Rough figures, taken from calculations and perturbed at random

The V_{Ti}-Hᵢ complex in tetragonal SrTiO₃ (I4/mcm, no. 140) was studied in approximate HSE06 (remark: sensitive to the host's soft mode; the perfect host can distort, which the reference lacks; the host may rearrange around v_Ti–H_i(+1); the host may rearrange around v_Ti(0); v_Ti can rearrange into a lower defect), where its binding energy of the complex (V_{Ti}⁰ + Hᵢ¹⁺ -> (V_{Ti}-Hᵢ)¹⁺, positive means attraction) equals 1.11 eV.
Within approximate HSE06, the S_{O}-Sc_{Hf} complex in monoclinic HfO₂ (remark: the host may rearrange around S_O–Sc_Hf(+7); S_O–Sc_Hf(+7) may not be converged; S_O(+8) may not be converged; a level of S_O–Sc_Hf may be missing) is found to have a binding energy of the complex (S_{O}⁸⁺ + Sc_{Hf}¹⁻ -> (S_{O}-Sc_{Hf})⁷⁺, positive means attraction) of 2.4 eV.
The C_{O}-Ca_{Zr} complex in monoclinic ZrO₂ (P2₁/c, no. 14) was studied in approximate HSE06, where its (2-/4-) thermodynamic transition level below the conduction band edge equals 0.99 eV.
Fe hopping between interstitial positions in θ-Al₂O₃ (singly positive, unpaired electrons: 3) was studied in approximate HSE06, where its [0 1 0] migration barrier equals 0.6 eV.
B on Si's site next to Mg on Si's site in 4H-SiC (P63mc) was studied in approximate HSE06 (remark: B_Si–Mg_Si can rearrange into a lower defect), where its binding energy of the complex (B_{Si}¹⁻ + Mg_{Si}¹⁺ -> (B_{Si}-Mg_{Si})⁰, positive means attraction) equals 0.35 eV.
Within approximate HSE06, the P_{Si}-Y_{Zr} complex in zircon-type ZrSiO₄ is found to have a binding energy of the complex (neutral defects, positive means attraction) of 6.27 eV.
Au hopping between interstitial positions in β-Ga₂O₃ (singly positive) was studied in approximate HSE06, where its [0 1 0] migration barrier equals 1.19 eV.
Within approximate HSE06, the P_{N}-V_{N} complex in GaN is found to have a (3+/1+) thermodynamic transition level above the valence band edge of 1.06 eV.
Within approximate r2SCAN, migration of the Sc_{Ge}–V_{Ge} pair in rutile GeO₂ (net charge -5) (remark: The guest and the vacancy have formal charges of one sign, so they may repel, and be kept together only by the definition) is found to have a [0 0 1] migration barrier of 2.56 eV.
Au on Si's site next to C on Si's site in diamond cubic Si (Fd-3m) was studied in approximate HSE06, where its binding energy of the complex (neutral defects, positive means attraction) equals -0.12 eV.
Within approximate HSE06, the Si_{La}-Zr_{La} complex in hexagonal La₂O₃ (P3̄m1, no. 164) (remark: the host may rearrange around Si_La–Zr_La(-2)) is found to have a binding energy of the complex (Si_{La}¹⁻ + Zr_{La}¹⁻ -> (Si_{La}-Zr_{La})²⁻, positive means attraction) of 0.97 eV.
The Sn_{In}-V_{In} complex in InP was studied in approximate HSE06 (remark: Sn_In–v_In(0) can rearrange into a lower defect; Sn_In–v_In can rearrange into a lower defect), where its (0/1-) thermodynamic transition level above the valence band edge equals 0.63 eV.
The V_{Hf}-V_{O} complex in HfSiO₄ (I4₁/amd, no. 141) was studied in approximate HSE06, where its (0/2-) thermodynamic transition level above the valence band edge equals 1.37 eV.
Within approximate HSE06, Au hopping between interstitial positions in α-quartz SiO₂ (singly positive) is found to have a [0 0 1] migration barrier of 0.42 eV.
Within approximate HSE06, the S_{N}-S_{N} complex in c-BN is found to have a binding energy of the complex (S_{N}¹⁺ + S_{N}¹⁺ + 2 e⁻ -> (S_{N}-S_{N})⁰, positive means attraction) of 0.77 eV.
Within approximate HSE06, the Al_{Zr}-F_{O} complex in HfZrO₄ (Pc, no. 7) (modeled as an ordered alloy) is found to have a binding energy of the complex (Al_{Zr}¹⁻ + F_{O}¹⁻ -> (Al_{Zr}-F_{O})²⁻, positive means attraction) of 0.18 eV.
Within approximate HSE06, Cl hopping between interstitial positions in bixbyite Y₂O₃ (singly negative) is found to have a migration barrier in all three dimensions of 1.9 eV.
Within approximate HSE06, Al on Si's site next to C on N's site in Si2N2O (Cmc21) is found to have a (0/1-) thermodynamic transition level below the conduction band edge of 5.77 eV.
Within approximate r2SCAN, Cl hopping between interstitial positions in GaP (singly negative) is found to have a migration barrier in all three dimensions of 0.67 eV.
The F_{O}-V_{Sn} complex in rutile SnO₂ was studied in approximate HSE06 (remark: the host may rearrange around F_O–v_Sn(0); F_O–v_Sn can rearrange into a lower defect; v_Sn(0) can rearrange into a lower defect; the host may rearrange around v_Sn(0); v_Sn can rearrange into a lower defect), where its binding energy of the complex (neutral defects, positive means attraction) equals 3.21 eV.
Within approximate HSE06, Ag on Zn's site next to Na on Zn's site in wurtzite ZnO (P63mc) is found to have a (1-/2-) thermodynamic transition level above the valence band edge of 1.42 eV.